crystal  space group  method  average electron effective mass [mₑ]
monoclinic C6H18Cl2N6Pt  P21/c  ML-r²SCAN+rVV10  7.3
monoclinic Lu2SnO5  C2/c  ML-r2SCAN  0.42
Ca7TiN6  Ibam  ML-r2SCAN  0.49
rhombohedral CrTe4As2W3Se7  R3m  ML-r²SCAN+rVV10  0.78
C11H12N4O7S  P1  ML-r²SCAN+rVV10  8.4
monoclinic Ag2Hg2GeO5  C2  ML-r2SCAN  0.45
triclinic C13H10CrO5  P-1  ML-r²SCAN+rVV10  11.0
Ba2ZnGe2O7  P-421m  ML-r2SCAN  0.41
triclinic Sr7BiW16O48  P1  ML-r²SCAN+U  8.7
triclinic N20H16Cl2O4  P-1  ML-r²SCAN+rVV10  12.7
trigonal Tc3SI3Cl4  P3m1  ML-r²SCAN+rVV10  4.2
monoclinic Ca3MgSe4  C2/c  ML-r2SCAN  0.44
orthorhombic SrBiO2Br  Cmcm  ML-r2SCAN  0.74
CuIn2GaO5  C2/m  ML-r2SCAN  0.32
monoclinic Sr3MgIr2W2O12  P21/c  ML-r²SCAN+U  2.16
orthorhombic VGaO3  Cmcm  ML-r²SCAN+U  2.8
CeMnAl2Te2O12  Pnma  ML-r2SCAN  10.8
tetragonal ordered Cs0.875K0.125RbLi2Br2O  I4mm  ML-r²SCAN+rVV10  0.45
monoclinic UBr3F  C2/m  ML-r²SCAN+rVV10  9.7
monoclinic BaLaCuGaO5  Cm  ML-r2SCAN  1.19
AgBiOI2  Cmcm  ML-r2SCAN  0.39
rhombohedral ordered Cd0.5Zn0.5Se  R3m  ML-r²SCAN+rVV10  0.109
monoclinic YZr3F15  C2/c  ML-r2SCAN  6.0
monoclinic Y3Zn6Ga2MoO18  C2  ML-r2SCAN  7.7
monoclinic PtICl3  Cc  ML-r²SCAN+rVV10  2.01
tetragonal Cs4PtTe  P4/mmm  ML-r2SCAN  0.52
Si18H26MgP8O10S2  P-1  ML-r²SCAN+rVV10  2.01
orthorhombic Sr7SiN6  Pbcn  ML-r2SCAN  0.36
monoclinic VZn2Co2CO9  P21/m  ML-r²SCAN+U  12.7
triclinic K2Ni3Ge5O14  P-1  ML-r²SCAN+U  0.41
orthorhombic ordered AcSi0.4Ge0.6HN2  P212121  ML-r2SCAN  1.28
monoclinic Cs5SiBiAs2  P21/m  ML-r²SCAN+rVV10  0.59